ML-r2SCAN predicts that Sr4As2O (space group I4/mmm, no. 139) has a refractive index of 2.58.
ML-r2SCAN+rVV10 predicts that VRh3 (110) on GdInO3 (11-20) has a shortest distance across the interface of 1.80 Å.